These calculated values have been blurred a little, so none is exact

| crystal | symmetry | case | method | remark | (2+/+) thermodynamic transition level above the valence band edge [eV] |
|---|---|---|---|---|---|
| low quartz (silica) | - | Mg_Si-H_i pair | approximate HSE06 | the host may rearrange around Mg_Si–H_i(+2); the host may rearrange around Mg_Si–H_i(+1) | 0.33 |
| diamond cubic silicon | Fd-3m, No. 227 | vanadium at an interstitial site | approximate HSE06 | - | 0.07 |